Provenance: each value below was estimated by a machine-learned model emulating the named method, and none was calculated or measured. Some random noise has been added.

ML-predicted r2SCAN predicts the segregation energy for the Be-on-Si substitution at the CuS2/Si(110) interface (remark: an idealized interface) to be -0.96 eV.
With the ML-predicted r2SCAN functional, the segregation energy per atom (most stable interface position minus a position inside the semiconductor) for the Er5Si3/Si(111) interface with one Li atom in an interstitial position (remark: an idealized interface) works out to about -0.5 eV.
The entry for an interstitial Zr atom at the buried interface of W-covered Si(110) (remark: an idealized interface) records the ML-predicted r2SCAN interfacial dopant segregation energy as -2.4 eV.
The value we adopt for the ML-predicted r2SCAN energy of segregation (dopant at the optimal interface site minus dopant in the semiconductor) of Zn on a host lattice site at the interface between NbGe2 and Si(111) (remark: an idealized interface) is -1.91 eV.
Turning to an extra Na atom between lattice sites at the interface that Si(001) forms with RuZn3 (remark: an idealized interface), the ML-predicted r2SCAN interface segregation energy (lowest-energy interface site minus semiconductor bulk site) amounts to -2.2 eV.
At the ML-predicted r2SCAN level, the best-site segregation energy (interface minus semiconductor interior) for the Zr interstitial at the buried interface of W-covered Si(001) (remark: an idealized interface) is -2.3 eV.
When an extra Sc atom between lattice sites at the Pd (fcc)/Si(110) interface (remark: an idealized interface) is treated with ML-predicted r2SCAN, the segregation energy per atom (most stable interface position minus a position inside the semiconductor) is -2.51 eV.
Going by ML-predicted r2SCAN, the interfacial segregation energy for an extra Cr atom between lattice sites at the interface that Si(110) forms with PdCu3 (remark: an idealized interface) should be about -1.9 eV.
ML-predicted r2SCAN interface segregation energy for the W5Si3 (W5Si3 type)/Si(111) heterointerface hosting a single Pt interstitial (remark: an idealized interface): -2.1 eV.
Property: best-site segregation energy (interface minus semiconductor interior); system: a single C interstitial where ZrGe meets Si(001) (remark: an idealized interface); ML-predicted r2SCAN value: about -3.43 eV.
Density functional theory with ML-predicted r2SCAN puts the interface segregation energy (lowest-energy interface site minus semiconductor bulk site) for VGe2 on Si(110) with the Na_i defect at the interface (remark: an idealized interface) at -1.9 eV.
When an interstitial H atom at the Ge(001) face beneath a layer of amorphous Lu2O3 (remark: an idealized interface; a learned potential made the glass) is treated with ML-predicted r2SCAN, the dopant segregation energy is -0.2 eV.
ML-predicted r2SCAN | a single Ag interstitial at the interface between amorphous Ta0.8Zr0.2O2.4 and SiGe3(001) (remark: an idealized interface; a learned potential made the glass) | interfacial segregation energy | -1.5 eV
